Machine-learning estimates, not calculations

According to ML-predicted r2SCAN+rVV10, cubic PbSe (100)/cubic PbS (111) has a separation work of 0.29 J/m2.
At the ML-predicted r2SCAN+rVV10 level, trigonal Ti$_{2}$O (01-11)/tetragonal NbP (101) shows a separation work of 3.09 J/m2.
According to ML-predicted r2SCAN+rVV10, CuZn(110) on PdSi(111) (MnP structure) (remark: this method has passed no lab check, and failed one on pairs that react) has an ideal work of separation (W$_{sep}$) of 2.38 J/m2.
According to ML-predicted r2SCAN+rVV10, monoclinic Pt$_{3}$Si (11-1)/hexagonal TaSi$_{2}$ (0001) has a separation work of 3.95 J/m2.
According to ML-predicted r2SCAN+rVV10, Fd-3m LuRh2(100) on P6/mmm LaCu2(10-11) has a separation work of 3.18 J/m2.
According to ML-predicted r2SCAN+rVV10, β-Co (111)/orthorhombic PtSi (101) has a separation work of 3.6 J/m2.
At the ML-predicted r2SCAN+rVV10 level, cubic SrTiO$_{3}$ (100)/triclinic CaGe$_{2}$O$_{5}$ (010) shows a separation work of 1.11 J/m2.
According to ML-predicted r2SCAN+rVV10, cubic TiIr$_{3}$ (110)/rhombohedral LaAlO$_{3}$ (11-20) (remark: this method failed a lab check: work of separation) has a separation work of 2.21 J/m2.